Cu2Mg5Y [Immm, no. 71]
functional: ML-r²SCAN
reflectance (650 nm): 70.3 %

V3Bi [P4/mmm]
functional: ML-r²SCAN
permittivity at 633 nm (ε2): 28.6

PbBeAg2S4 [I-4, no. 82]
functional: ML-r²SCAN
largest clamped film e31f: 0.48 C/m²

PaGeV2O8 [Cmm2, no. 35]
functional: ML-HSE
estimated least direct gap: 2.36 eV

Cs3Sr2PuO6 [P-1]
functional: ML-r²SCAN+U and HSE06
strongest infrared line: 360 cm-1

AlZn6CuSe8 [F-43m, no. 216]
functional: ML-r²SCAN+rVV10
widest phonon gap: 82 cm-1

ZnPdV2 [P4/mmm, no. 123]
functional: ML-r²SCAN
elastic constant (C33): 215 GPa

NiBO3 [Cmcm, no. 63]
functional: ML-r²SCAN
largest atomic moment: 1.15 μB

Ti3TaC [Pm-3m], (111) surface
functional: ML-r²SCAN
tensile surface stress averaged over directions: 0.93 N/m

Cu3TeSe3Cl [R3m, no. 160]
functional: ML-r²SCAN
refractive index: 3.21

Ni2Cu5Te4 [P21212]
functional: ML-r²SCAN
density: 7.65 g/cm³

ZnZrN2 [I-42d]
functional: ML-r²SCAN
largest clamped film e31f: 0.163 C/m²